Rough figures, taken from calculations and perturbed at random.

Going by approximate HSE06 + spin-orbit coupling, the shift of the electron barrier for Sb substituting for Si in atomic plane 4 of the interface between amorphous Ti0.50(Si,Ge)0.50 and Si0.5Ge0.5 (site 1, coordinated by 1 Ge and 3 Si, sample 21) should be -0.8 eV.
This section concerns B for Si in plane 4 (site 2, with 4 Si as neighbours) at a contact of amorphous Co0.50Si0.50 on Si, sample 1, whose shift of the electron barrier in approximate r2SCAN (VASP, relaxed) is 0.51 eV.
The entry for B for Si in plane 3 (site 2, with 4 Si as neighbours) at a contact of amorphous Ti0.50Si0.50 on Si, sample 26 records the approximate r2SCAN (Ansatz, unrelaxed, k points: 4) shift of the electron barrier as 0.23 eV.
The approximate r2SCAN (VASP, relaxed) value of the shift of the electron barrier for Sn substituting for Si in atomic plane 3 of the interface between amorphous Ti0.50(Si,Ge)0.50 and Si0.5Ge0.5 (site 1, coordinated by 2 Ge and 2 Si, sample 15) is about 0.05 eV.
